# Estimates from a network trained on simulations

When CaSc₃O₂N₂ (space group R-3m) is calculated with ML-r²SCAN+U, the elastic constant C11 is 369 GPa.
When Hf₆Zn₂Ge (space group P-62m) is calculated with ML-DFT (r2SCAN), the elastic constant C11 is 213 GPa.
When Y₄Hf₂Ge₂RuRh₃ (space group P3m1) is calculated with ML-DFT (r2SCAN), the elastic constant C11 is 181 GPa.
We ran ML-DFT (r2SCAN) on Sr₂CdZnS₄ (space group I-42m) and found that its elastic constant C11 is 92 GPa.
When Pd₄Pt₃Sn (space group P4/mmm) is calculated with ML-DFT (r2SCAN), the elastic constant C11 is 278 GPa.
When KV₃O₈ (space group P2₁/m) is calculated with ML-DFT (r2SCAN), the elastic constant C11 is 93 GPa.
We ran ML-DFT (r2SCAN) on Ta₄Ti₄Rh (space group I4/mmm) and found that its elastic constant C11 is 248 GPa.
We ran ML-DFT (r2SCAN) on Gd₃Ti (space group Imm2) and found that its elastic constant C11 is 77 GPa.
We ran ML-DFT (r2SCAN) on Pd6AgGa (space group Pmmm) and found that its elastic constant C11 is 205 GPa.
We ran ML-DFT (r2SCAN) on Ti₁₀As₂C₃N₂ (space group I-4m2) and found that its elastic constant C11 is 364 GPa.
We ran ML-DFT (r2SCAN) on Nb₃MoCu₂ (space group P2/m) and found that its elastic constant C11 is 279 GPa.
We ran ML-DFT (r2SCAN) on BiMgTeO₆ (space group P-31c) and found that its elastic constant C11 is 261 GPa.
When Hf₄Sc₈Al₉Ge₃ (space group Pmm2) is calculated with ML-DFT (r2SCAN), the elastic constant C11 is 180 GPa.
We ran ML-DFT (r2SCAN) on ZnSc2Ge9 (space group C2/c) and found that its elastic constant C11 is 140 GPa.
We ran ML-DFT (r2SCAN) on HfCrRuGe (space group F-43m) and found that its elastic constant C11 is 237 GPa.
When Mn(GeO₃)₂ (space group P2₁/c) is calculated with ML-r²SCAN+U, the elastic constant C11 is 394 GPa.
We ran ML-DFT (r2SCAN) on CaHfIr₄Cu₄ (space group P4/mmm) and found that its elastic constant C11 is 269 GPa.
We ran ML-DFT (r2SCAN) on TiNiCoIr (space group Pmmm) and found that its elastic constant C11 is 313 GPa.
When Cr6Pt8W7 (space group P2/m) is calculated with ML-DFT (r2SCAN), the elastic constant C11 is 407 GPa.
We ran ML-DFT (r2SCAN) on ScAl2Zn3InO9 (space group Cc) and found that its elastic constant C11 is 277 GPa.
We ran ML-DFT (r2SCAN) on Y₃ZnCu₂ (space group P4/mmm) and found that its elastic constant C11 is 118 GPa.
We ran ML-r²SCAN+rVV10 on BaAuSe (space group P6₃/mmc) and found that its elastic constant C11 is 107 GPa.
We ran ML-DFT (r2SCAN) on VRe (space group Imma) and found that its elastic constant C11 is 523 GPa.
We ran ML-DFT (r2SCAN) on CdBiO(PO₄) (space group P-1) and found that its elastic constant C11 is 104 GPa.
We ran ML-DFT (r2SCAN) on MgHfIr₄Si₂ (space group Amm2) and found that its elastic constant C11 is 340 GPa.
When Ag₂InGeSe₄ (space group Pmn2₁) is calculated with ML-r²SCAN+rVV10, the elastic constant C11 is 68 GPa.
We ran ML-DFT (r2SCAN) on Al12Zn3Ga4Cu (space group P4/nmm) and found that its elastic constant C11 is 124 GPa.
When n=2 Ruddlesden-Popper Rb₂SrNb₂O₇ is calculated with ML-DFT (r2SCAN), the elastic constant C11 is 241 GPa.
We ran ML-r²SCAN+U on RbZn₂F₆ (space group Fd-3m) and found that its elastic constant C11 is 109 GPa.
When Pb₃Bi₂Se₂S₄ (space group R-3m) is calculated with ML-r²SCAN+rVV10, the elastic constant C11 is 93 GPa.
When LiMg₄Au₃Al₄O₁₂ (space group C2/m) is calculated with ML-r²SCAN+rVV10, the elastic constant C11 is 309 GPa.
We ran ML-DFT (r2SCAN) on Sr(TlCl4)2 (space group C2/m) and found that its elastic constant C11 is 23 GPa.